Estimates for ideal, clean interfaces

* Na2S(111) with an Ag2BaSnS4(010) overlayer: surrogate r2SCAN+rVV10 ideal work of separation 0.25 J/m^2
* CrN(100) with a hexagonal NbN(10-10) overlayer: surrogate r2SCAN+rVV10 (remark: this method failed a lab check: work of separation) ideal work of separation 3.67 J/m^2
* P63/mmc Ta4AlC3(0001) on Pnma FeB(110): surrogate r2SCAN+rVV10 ideal work of separation 4.16 J/m^2
* P4/mmm TiAl(001) on Pm-3m ZrRu(100): surrogate r2SCAN+rVV10 ideal work of separation 5.31 J/m^2
* Pnma Cr3C2(100) on Pnnm CrB4(100): surrogate r2SCAN+rVV10 ideal work of separation 6.44 J/m^2
* SiC(110) (F-43m) with an YCu5(0001) overlayer: surrogate r2SCAN+rVV10 (remark: this method failed a lab check: work of separation) ideal work of separation 3.29 J/m^2
* MnPt(001) with a ZrB2(11-20) overlayer: surrogate r2SCAN+rVV10 ideal work of separation 3.85 J/m^2
* Ni2B(110) with a V3Sb(111) overlayer: surrogate r2SCAN+rVV10 ideal work of separation 5.23 J/m^2
* BeS(100) with a Re(0001) overlayer: surrogate r2SCAN+rVV10 (remark: this method failed a lab check: work of separation) ideal work of separation 1.99 J/m^2
* Li3Sb(100) with a LaSF(001) overlayer: surrogate r2SCAN+rVV10 ideal work of separation 0.85 J/m^2
* CsGeI3(11-20) with a NbAs(101) overlayer: surrogate r2SCAN+rVV10 (remark: this method failed a lab check: work of separation) ideal work of separation 0.64 J/m^2
* CoAl(110) in contact with VC(001): surrogate r2SCAN+rVV10 (remark: this method has passed no lab check, and failed one on pairs that react) ideal work of separation 2.79 J/m^2
* Si(110) with a TmIn3(110) overlayer: surrogate r2SCAN+rVV10 (remark: this method failed a lab check: work of separation) ideal work of separation 2.13 J/m^2
* NaTmS2(10-14) with a TaIr3(100) overlayer: surrogate r2SCAN+rVV10 (remark: this method failed a lab check: work of separation) ideal work of separation 2.33 J/m^2
* Li3N(10-10) with a HfGeTe4(010) overlayer: surrogate r2SCAN+rVV10 ideal work of separation 0.4 J/m^2
* P4/mmm SrNb4O6(001) on P63mc MoN(10-10): surrogate r2SCAN+rVV10 ideal work of separation 1.92 J/m^2